Q: What does ML-r2SCAN with HSE06 band edges give for a S-site vacancy (V_S) in orthorhombic Cu2ZnSiS4 (remark: further charges may be stable)?
A: The transition level above valence band (0/-1) is 1.7 eV.

Task: estimate the ML-r²SCAN result for In4Nb4WMn4B27 [F-43m].
Answer: formation energy -0.3 eV per atom

Q: What does ML-DD-RSH-CAM give for I on Te's site in RhSnTe [Pbca] (remark: further charges may be stable)?
A: The transition level above valence band (+1/0) is 0.4 eV.

Task: estimate the ML-r2SCAN+rVV10 result for Nb4Ni2Te4Se5 [Immm].
Answer: formation energy -0.7 eV per atom